Learned estimates of DFT results for materials that may not exist (not simulated directly):

Task: estimate the ML-r2SCAN with hybrid band edges result for amorphous Ca2Tm2O5/Si (remark: a learned potential made the glass; this method failed a lab check; 4f levels left out).
Answer: electron tunneling barrier 1.4 eV

Task: estimate the ML-HSE06 result for substitutional C on the P site (CP) in SiP (silicon monophosphide) (Cmc21) (remark: further charges may be stable).
Answer: (0/1-) defect level above the top of the valence band 0.6 eV

Q: What does an ML model of a learned potential give for a-Ge40As12Se48?
A: The ρ_mass is 4.6 g/cc.

Task: estimate the ML-r2SCAN+rVV10 with HSE06 band edges result for the interface between Mo(110) and LaGaO3(120).
Answer: E_c − E_F at the interface 1.9 eV